# Machine-learning estimates for possibly hypothetical materials (not calculations)

ML-HSE run on YCuSnSe₂Te in No. 63 finished: double refraction = 0.271
ML-r2SCAN and r2SCAN+rVV10 run on Cs₂PbCdBr₆ in No. 225 finished: double refraction = 0.003
ML-HSE run on Gd(OH)₂Cl in No. 11 finished: double refraction = 0.055
ML-HSE run on CdBeSe2 in I-42d finished: double refraction = 0.059
ML-r2SCAN and r2SCAN+rVV10 run on LaYGa₂Se₄ in No. 10 finished: double refraction = 0.160
ML-HSE run on Ce₂SF₄ in No. 131 finished: double refraction = 0.067
ML-r2SCAN, of the electrons alone, at long wavelengths run on K₂SrAs₄O₁₂ in No. 82 finished: double refraction = 0.016
ML-r2SCAN, of the electrons alone, at long wavelengths run on CuHg₂BS₄ in No. 121 finished: double refraction = 0.128
ML-r2SCAN+rVV10 and PBEsol+U run on NaLi₃Sr₂S₄ in No. 129 finished: double refraction = 0.015
ML-HSE run on NaH3Te2O6 in P21/c finished: double refraction = 0.128
ML-HSE run on Rb3As5O9 in Pccn finished: double refraction = 0.094
ML-HSE06, on the structure from r2SCAN, of the electrons alone, at long wavelengths run on Ca₂BO₃Br in No. 129 finished: double refraction = 0.040
ML-r2SCAN and r2SCAN+rVV10 run on BaMgSe2 in R-3m finished: double refraction = 0.054
ML-HSE run on ZnFe5S2F11 in Amm2 finished: double refraction = 0.357
ML-HSEsol, of the electrons alone, at long wavelengths run on SrPb₃Se₄ in No. 160 finished: double refraction = 0.166
ML-r²SCAN run on CsPu₂GaAg₄O₁₀ in No. 2 finished: double refraction = 0.297
ML-HSE run on BiRuIrTeSe2 in Pc finished: double refraction = 0.180
ML-HSE run on Zn(YF4)2 in C2/c finished: double refraction = 0.025
ML-HSE06, on the structure from r2SCAN+U, of the electrons alone, at long wavelengths run on Sr2LiFe4BiO10 in R-3 finished: double refraction = 0.090
ML-HSE run on SrAlSiH in No. 156 finished: double refraction = 0.359
ML-r2SCAN, of the electrons alone, at long wavelengths run on SbTiF₇ in No. 121 finished: double refraction = 0.053
ML-HSE run on KAlTeSe in No. 69 finished: double refraction = 0.280
ML-r2SCAN and PBEsol+U run on Y₄NiOTe₆ in No. 186 finished: double refraction = 0.221
ML-r²SCAN run on BaLa2S4 in Pnma finished: double refraction = 0.058